Rough figures, taken from calculations and perturbed at random

formula  case  theory  remark  transition level above valence band (0/-1) [eV]
monoclinic HfO2  Sr_Hf-F_i complex  approximate HSE06  Sr_Hf–F_i(0) can rearrange into a lower defect; the host may rearrange around Sr_Hf–F_i(0); Sr_Hf–F_i(-1) can rearrange into a lower defect; the host may rearrange around Sr_Hf–F_i(-1); Sr_Hf–F_i can rearrange into a lower defect  0.55